Machine-learning estimates, not calculations

crystal  functional  separation work [J/m2]
P63/mmc Ti2AlC(0001) on P42/mnm IrO2(101)  ML-estimated r2SCAN+rVV10  6.42